Output of a DFT surrogate (not first-principles results)

We ran ML-HSE06+SOC on the In₀.₈₁₂₅Al₀.₁₈₇₅As₀.₅₆₂₅P₀.₄₃₇₅/AlAs₀.₄₃₇₅Sb₀.₅₆₂₅ heterojunction on In₀.₅Al₀.₅As(001) (remark: this method failed a lab check) and found that its hole barrier from the first layer into the second is -0.32 eV.